Estimates, from a fitted model

# ML-estimated enthalpy of formation [eV per atom]; ML-estimated mean atomic volume [Å³]
intermetallic ThMg<sub>4</sub>: -0.05 25
yttrium thorium iron oxide (Y<sub>2.97</sub>Th<sub>0.03</sub>Fe<sub>5</sub>O<sub>12</sub>): -2.60 11.9
intermetallic Co<sub>2</sub>ThPb: -0.29 18.2
yttrium thorium iron oxide (Y<sub>2.9</sub>Th<sub>0.1</sub>Fe<sub>5</sub>O<sub>12</sub>): -2.60 11.9
thorium monoxide: -3.09 16.3
CaGd6PuS3O9: -3.47 16.5
neptunium uranium oxide (Np<sub>0.3</sub>U<sub>0.7</sub>O<sub>2</sub>) (Fm-3m): -3.71 13.6
UMo<sub>3</sub>Se<sub>6</sub>O<sub>24</sub>: -1.52 14.7
rubidium uranium tungsten oxide (Rb<sub>2</sub>UWO<sub>7</sub>): -2.71 17.9
Cs2U3O10: -3.12 18.7
ThIn2: -0.42 27
plutonium silicide (PuSi<sub>6</sub>): -0.22 18.0
gadolinium thorium cobalt silicide (GdTh<sub>3</sub>CoSi<sub>9</sub>): -0.66 18.9
Th4Al5 (P63/mmc): -0.45 25
intermetallic ThPd<sub>2.96</sub>Rh<sub>0.04</sub>: -0.89 18.1
strontium plutonate: -3.45 15.5
intermetallic Th<sub>2</sub>Zn<sub>7</sub>Cu<sub>3</sub>: -0.30 17.1
NpBiBr8: -1.06 35
intermetallic PuHf<sub>7</sub>Pd<sub>10</sub>: -0.75 18.0
Th0.8Er0.2Ni5: -0.34 13.9
ThWBr<sub>2</sub>O<sub>4</sub>: -2.57 20
Hf2ThO6: -3.97 12.9
intermetallic LiNp: 0.04 23
intermetallic PuPb: -0.51 28
uranium zinc oxide (U<sub>2</sub>ZnO<sub>7</sub>): -2.93 14.4
UGeS<sub>4</sub>: -1.12 23
ytterbium thorium oxide (Yb<sub>2</sub>Th<sub>2</sub>O<sub>7</sub>): -3.94 14.1
aluminum thorium arsenide (AlTh<sub>3</sub>As<sub>5</sub>): -1.28 23
USO<sub>5</sub>: -2.40 14.9
PoCl: -0.45 32